Machine-learning estimates, not calculations

crystal	theory	work of separation [J/m²]
L12 TmIn₃(111) on top of B2 ThTe(111)	ML-r2SCAN+rVV10	1.87